Estimates for ideal, clean interfaces

Pnma CoB(210)/Pm-3m NdHg(110) interface / surrogate r2SCAN+rVV10 / separation work: 2.94 J/m^2
R-3m NaHoS2(10-14)/P3_221 SiO2(10-10) interface / surrogate r2SCAN+rVV10 / separation work: 1.47 J/m^2
P4/mmm Sr2Nb5O9(001)/Pm-3m ScAl3(100) interface / surrogate r2SCAN+rVV10 / separation work: 1.86 J/m^2
P4/mbm YB4(100) on P-3m1 CaZn2As2(0001) / surrogate r2SCAN+rVV10 (remark: this method failed a lab check: work of separation) / separation work: 1.77 J/m^2